Within ML-DFT-r2SCAN, W<sub>31</sub>Rh (space group Fm-3m, #225) is found to have an energy of formation of 0.0 eV per atom. Within ML-DFT-r2SCAN, a Sc<sub>2</sub>RuIn(100) slab (space group P2<sub>1</sub>/m, #11) is found to have a work function of 3.4 eV. Ni and Mg on each other's sites in MgNi<sub>7</sub>GeAsP<sub>2</sub> (space group Pmm2, #25) (charge: 0) was studied in ML-DFT-r2SCAN, where its energy to exchange two nearby atoms equals 1.6 eV. Within ML-r2SCAN with HSE06's shift, a-Si<sub>26.8</sub>Ti<sub>5.4</sub>Al<sub>1.3</sub>O<sub>66.4</sub> (remark: a learned potential made the glass; this method failed a lab check) is found to have an estimated Tauc gap of 4.9 eV. a-Hf<sub>13.7</sub>Si<sub>12.7</sub>Zr<sub>7</sub>O<sub>66.7</sub> was studied in ML-r2SCAN with HSE06's shift (remark: a learned potential made the glass; this method failed a lab check), where its estimated Tauc gap equals 5.6 eV. Within ML-DFT-r2SCAN, amorphous ZrMgY alloy (atomic ratio Zr:Mg:Y = 70:18:12) (remark: a learned potential made the glass) is found to have a density of 5.5 g/cm³. Rb<sub>22</sub>Au<sub>5</sub>Br<sub>8</sub> (space group Imm2, #44) was studied in ML-DFT-r2SCAN, where its estimated band gap equals 0.0 eV. Within ML-r2SCAN+rVV10, Co2PtS (space group Pca21) is found to have a bulk modulus of 150 GPa. Within ML-r2SCAN+U, Sb2PdMnO6 (space group P21/c) is found to have a bulk modulus of 118 GPa. Al0.25Ga0.75N/In0.3125Al0.1875Ga0.5N on GaN(0001) was studied in ML-HSE06 + spin-orbit coupling (remark: this method failed a lab check), where its hole barrier from the first layer into the second equals -0.4 eV. the CoAl (110)–RuO<sub>2</sub> (100) interface was studied in ML-r2SCAN+rVV10 (remark: this method failed a lab check), where its work of separation equals 3.2 J/m². Within an ML model of a dielectric-dependent hybrid + spin-orbit coupling, β-Al0.25In0.25Ga1.5O3/β-Al0.75Ga1.25O3 on β-Al0.5In0.25Ga1.25O3(−201) (remark: this method failed a lab check) is found to have an electron barrier from the first layer into the second of 0.4 eV. Within ML-DFT-r2SCAN, SrHfSc<sub>2</sub>C<sub>4</sub> (space group R-3m, #166) is found to have an estimated band gap of 0.0 eV. a-Nb<sub>25.8</sub>La<sub>3.9</sub>O<sub>70.3</sub> was studied in ML-r2SCAN+rVV10 (remark: a learned potential made the glass), where its Young's modulus equals 67 GPa. Within ML-HSE06 + spin-orbit coupling, the In<sub>0.1875</sub>Al<sub>0.125</sub>Ga<sub>0.6875</sub>As/AlAs<sub>1−x</sub>P<sub>x</sub> (x = 0.375) heterojunction, pseudomorphic on In<sub>0.3125</sub>Al<sub>0.6875</sub>P(001) (remark: this method failed a lab check) is found to have an electron barrier from the first layer into the second of -0.1 eV. Within ML-r2SCAN+rVV10, MnI<sub>2</sub> (2L) (remark: this method failed a lab check) is found to have a work of separation of 0.20 J/m².